Crystal; Space group; Theory; CBM effective mass [m_0]
AgSi(SO₄)₂; P-1; ML-r2SCAN meta-GGA; 6.5
C₁₀H₁₁ClO; P2₁; ML-r2SCAN+rVV10; 5.5
C7H13NO8; P21; ML-r2SCAN+rVV10; 8.8
Al5InGa2Mo6O30; P4mm; ML-r2SCAN meta-GGA; 3.5
NaBaInO3; Cmcm; ML-r2SCAN meta-GGA; 0.35
Cs₄MnBr₆; R-3c; ML-r2SCAN+U+rVV10; 0.44
YWO₄; I4₁/a; ML-r2SCAN+U; 3.0
InGeCl₃; P1; ML-r2SCAN meta-GGA; 0.99
Rb₃Sb₂Br₉; P-3m1; ML-r2SCAN+rVV10; 0.43
ordered BSe₀.₉₃₇₅S₀.₀₆₂₅; Cm; ML-r2SCAN meta-GGA; 0.59
RbSbF₄; P222₁; ML-r2SCAN meta-GGA; 1.75
CaTl₆V₃Ge₂O₁₈; P3; ML-r2SCAN+U; 2.05
PbP₂O₆F₂; P-3; ML-r2SCAN+rVV10; 0.96
Li2ScZrSb8O15N; C2; ML-r2SCAN+rVV10; 1.09
SrMg₂GeH₂S₂O₁₀; P2₁/c; ML-r2SCAN meta-GGA; 0.76
Hf₂ThN₄; Pbam; ML-r2SCAN meta-GGA; 0.51
NaSiS₂; P2/m; ML-HSE06 with spin-orbit coupling where it matters, over all directions; 0.54
AgTiNbO₅; P2; ML-r2SCAN meta-GGA; 1.81
SrSeCl₆; Pmma; ML-r2SCAN+rVV10; 1.51
Sr₄BiScTi₄O₁₅; Cmmm; ML-r2SCAN meta-GGA; 0.83
Ce₂HTe₂F; P-6m2; ML-r2SCAN meta-GGA; 4.9
K₃Pa₂Tl₃Ni₄O₁₂; P2₁/c; ML-r2SCAN+U; 2.10
Fr₅Er₂AgPoTe₅O₁₅; C2/m; ML-r2SCAN+rVV10; 1.22
Rb₂BaZr₂S₇; I4/mmm; ML-r2SCAN+rVV10; 0.41